According to ML-r²SCAN, a crystalline HfNbN$_2$ gate electrode on SiO$_2$ (remark: a learned potential made the glass) has a unrelaxed work of separation of 0.5 J/m².

At the ML-r²SCAN level, a Cr$_3$Mn gate electrode on ZrO$_2$ (remark: a learned potential made the glass) shows a unrelaxed work of separation of 3.2 J/m².